Estimates, from a fitted model

# ML-estimated longitudinal sound velocity [km/s]; ML-estimated thermal expansion coefficient α [10⁻⁶ K⁻¹]; ML-estimated total thermal conductivity [W/(m K)]; ML-estimated formation enthalpy [eV/atom]
Si3S5 is 4.12, 13.8, 6.5, -0.78
Yb3In is 2.52, 21.8, 2.4, -0.37
TaVFe (space group P63/mmc) is 5.2, 7.5, 14, -0.12
Ir0.4Y0.6 is 3.77, 11.0, 4.4, -0.73
CaH3Br5 is 2.72, 32.7, 0.9, -1.15
Co6C is 5.9, 9.2, 20, 0.05
Zn0.74Fe0.18Mg0.072Ni0.008Al1.99O4 (space group Fd-3m, cubic) is 8.8, 6.5, 7.7, -3.05
LuBr3 is 2.47, 22.3, 1.5, -2.12